Learned estimates of DFT results for materials that may not exist (not first-principles results):

Calculations on LiCl(100) deposited on Pd(111) with ML-r²SCAN+rVV10 (remark: this method failed a lab check) yield a work of interfacial separation of 0.75 J/m^2. With ML-r²SCAN+rVV10, we obtain for Sr₃P₂O₈(0001) deposited on CrCl₃(0001) (remark: this method failed a lab check) a work of interfacial separation of 0.28 J/m^2. With ML-r²SCAN+rVV10, we obtain for Cs₂P₃(111) deposited on ZrSe₂(0001), lattice match 2 (remark: this method failed a lab check) a work of interfacial separation of 0.41 J/m^2. Calculations on SrHfO₃(001) deposited on Mg₂Si(110) with ML-r²SCAN+rVV10 (remark: this method failed a lab check) yield a work of interfacial separation of 1.70 J/m^2. With ML-r²SCAN+rVV10, we obtain for Fm-3m LaTe(100) on Pna21 MgGeN2(100) (remark: this method failed a lab check) a work of interfacial separation of 1.55 J/m^2. With ML-r²SCAN+rVV10, we obtain for Rb₂O(110) deposited on cubic GaN(110) (remark: this method failed a lab check) a work of interfacial separation of 1.40 J/m^2. With ML-r²SCAN+rVV10, we obtain for NbTe₄(110) deposited on Co₂ScAl(100) [Fm3̄m], lattice match 4 (remark: this method failed a lab check) a work of interfacial separation of 2.38 J/m^2. Calculations on P2/c ScTaO4(010) on F-43m ScNiSb(110) with ML-r²SCAN+rVV10 (remark: this method failed a lab check) yield a work of interfacial separation of 1.16 J/m^2. Calculations on P63mc BeO(10-10) on Pm-3m Sr3BiN(110) with ML-r²SCAN+rVV10 (remark: this method failed a lab check) yield a work of interfacial separation of 0.64 J/m^2. Calculations on Zr₅Te₄(110) deposited on InSb(100) with ML-r²SCAN+rVV10 (remark: this method failed a lab check) yield a work of interfacial separation of 0.74 J/m^2. Calculations on Fm-3m VH2(111) on R3m GeTe(11-20) with ML-r²SCAN+rVV10 (remark: this method failed a lab check) yield a work of interfacial separation of 0.73 J/m^2. Calculations on Fm-3m HfN(100) on R-3m TlErS2(0001) with ML-r²SCAN+rVV10 (remark: this method failed a lab check) yield a work of interfacial separation of 0.50 J/m^2. With ML-r²SCAN+rVV10, we obtain for TiN(100) deposited on CdSnAs₂(110) (remark: this method failed a lab check) a work of interfacial separation of 0.88 J/m^2. With ML-r²SCAN+rVV10, we obtain for I4mm BaSrTi2O6(100) [perovskite (110)] on I41/a CaMoO4(001) (remark: this method failed a lab check) a work of interfacial separation of 1.26 J/m^2. Calculations on I4/mmm In(101) on Pm-3m LaZn(110) with ML-r²SCAN+rVV10 (remark: this method failed a lab check) yield a work of interfacial separation of 1.75 J/m^2. Calculations on V(110) deposited on CdTe(110) with ML-r²SCAN+rVV10 (remark: this method failed a lab check) yield a work of interfacial separation of 2.00 J/m^2.